Surrogate-model predictions.

When bilayer Cu<sub>2</sub>Br(OH)<sub>3</sub> is calculated with ML-r²SCAN+rVV10 (remark: this method failed a lab check), the work of separation is 0.67 J/m². When a neutral missing yttrium atom (V<sub>Y</sub>) in Y<sub>4</sub>SiCBi (Cmcm) (Y-rich regime) is calculated with ML-r²SCAN, the defect formation energy is 1.2 eV. When In0.375Al0.3125Ga0.3125As/Al0.9375Ga0.0625As on GaAs(001) is calculated with ML-HSE06 + spin-orbit coupling (remark: this method failed a lab check), the hole barrier from the first layer into the second is 0.5 eV. When Si<sub>6</sub>H<sub>9</sub>N<sub>5</sub>O<sub>4</sub> (R3m) is calculated with ML-r²SCAN+rVV10, the hole mass is 2.9 m_e. We ran ML-r²SCAN+rVV10 with HSE06 band edges on the R-3m RbTbS<sub>2</sub>(10-14)/P-3m1 ZrS<sub>2</sub>(0001) heterojunction (remark: 4f levels left out) and found that its valence offset (film less substrate) is 1.0 eV. When the (110) surface of Sc2HfS5 (Cmcm) is calculated with an ML model of the study of adsorption in HSE06 (starting from r²SCAN+rVV10's structures), the adsorption energy of CO by HSE06 is -0.5 eV. We ran ML-r²SCAN on LaScPt<sub>2</sub>Au (I-4m2) and found that its predicted band gap is 0.0 eV. When a-Al<sub>0.77</sub>Si<sub>0.2</sub>La<sub>0.03</sub>O<sub>0.8</sub>N<sub>0.53</sub> is calculated with an ML model of a learned potential, the density is 3.1 g/cm³. When the IrSn<sub>2</sub>/ZnO(10-10) contact is calculated with ML-r²SCAN, the interface energy is 1.2 J/m². We ran ML-r²SCAN on LiTi<sub>4</sub>B<sub>4</sub>Pt (I4/mmm) and found that its predicted band gap is 0.0 eV. We ran ML-r²SCAN on the ZrRuSi/β-Ga<sub>2</sub>O<sub>3</sub>(001) contact and found that its interface energy is -0.8 J/m². We ran ML-r²SCAN+U on Ge and W on each other's sites in WGe2O6 (C2/c) (charge: 0) and found that its energy to exchange two nearby atoms is 1.8 eV. We ran ML-r²SCAN with HSE06 band edges on the CoSi<sub>2</sub>/4H-SiC(000-1) contact (remark: this method failed a lab check) and found that its electron barrier is 1.3 eV. When a-Ta<sub>2</sub>O<sub>5</sub>-GeO<sub>2</sub>-TiO<sub>2</sub> (29.5 mol% GeO<sub>2</sub> and 15.5 mol% TiO<sub>2</sub>, balance Ta<sub>2</sub>O<sub>5</sub>) is calculated with ML-r²SCAN (remark: a learned potential made the glass), the static dielectric constant is 16. We ran ML-r²SCAN on a (1 5 1) slab of ZrAl<sub>2</sub>Ge (Cmcm) and found that its surface energy is 1.2 J/m2. When GeAl<sub>3</sub> (C2/m) is calculated with ML-r²SCAN, the bulk modulus is 81 GPa. When a substitutional sulfur impurity at the selenium site (S<sub>Se</sub>) in As<sub>2</sub>Te<sub>2</sub>Se (P2<sub>1</sub>/c) is calculated with ML-r²SCAN with HSE06 band edges (remark: further charges may be stable), the transition level above valence band (0/-1) is 1.4 eV. When LiLaY2 (R-3m) is calculated with ML-r²SCAN, the phonon-limited resistivity at 300 K is 115 μΩ cm. When Si<sub>3</sub>CN<sub>2</sub>O<sub>6</sub> (P2/m) is calculated with ML-HSE06, the predicted band gap is 5.3 eV. We ran ML-r²SCAN+rVV10 on a-ZnO-WO<sub>3</sub>-SrO (25 mol% WO<sub>3</sub> and 13 mol% SrO, balance ZnO) (remark: a learned potential made the glass) and found that its Young's modulus is 62 GPa. When a-Te<sub>0.9</sub>Ge<sub>0.1</sub>O<sub>2</sub> is calculated with ML-r²SCAN+rVV10 (remark: a learned potential made the glass), the density is 5.5 g/cm³. When Mn<sub>2</sub>ZnGeO<sub>4</sub> (Pc) is calculated with ML-HSE06, the energy of formation is -1.6 eV/atom. We ran an ML model of a dielectric-dependent hybrid + spin-orbit coupling on a LaSc<sub>0.75</sub>Ga<sub>0.25</sub>O<sub>3</sub>/K<sub>0.5</sub>Ag<sub>0.5</sub>Nb<sub>0.75</sub>Sb<sub>0.25</sub>O<sub>3</sub> heterostructure (substrate: NdScO<sub>3</sub>(001)) (remark: this method failed a lab check) and found that its hole barrier from the first layer into the second is -0.2 eV. When a Ga<sub>0.5625</sub>In<sub>0.4375</sub>P/InP heterostructure (substrate: InP(001)) is calculated with ML-HSE06 + spin-orbit coupling (remark: this method failed a lab check), the electron barrier from the first layer into the second is -0.2 eV. When monolayer BiOI on VTe2 is calculated with ML-r²SCAN+rVV10 with HSE06 band edges (remark: this method failed a lab check), the electron barrier is 0.0 eV. We ran ML-r²SCAN with HSE06's shift on amorphous Ta67Y33 oxide (remark: a learned potential made the glass; this method failed a lab check) and found that its predicted Tauc gap is 4.8 eV. When the a-Al<sub>2</sub>O<sub>3</sub>–Ca<sub>3</sub>W interface, with 4.5 interfacial O atoms per nm² is calculated with ML-r²SCAN (remark: a learned potential made the glass), the unrelaxed work of separation is 2.6 J/m². We ran ML-r²SCAN+rVV10 on a (0 0 1) slab of potassium tetrathioarsenate (K<sub>3</sub>AsS<sub>4</sub>) (Pnma) and found that its surface energy is 0.3 J/m2. When P6<sub>3</sub>/m Nb<sub>3</sub>Te<sub>4</sub>(10-10)/Pnma ScAlO<sub>3</sub>(100) is calculated with ML-r²SCAN+rVV10 with HSE06 band edges (remark: this method failed a lab check), the electron barrier is 2.0 eV. We ran ML-r²SCAN+rVV10 on C2/c ZnSiO3(100) on Pm-3m Ni3Si(110) (remark: this method failed a lab check) and found that its work of separation is 2.6 J/m². We ran ML-r²SCAN on a (1 0 1) slab of Sr<sub>3</sub>Cu<sub>2</sub>Sc<sub>2</sub>O<sub>5</sub>S<sub>2</sub> (I4/mmm) (from the bulk band edges) and found that its ionization energy is 3.5 eV. We ran ML-r²SCAN on SrAl<sub>2</sub>As<sub>2</sub>O<sub>7</sub> (Pnma) and found that its predicted band gap is 4.6 eV.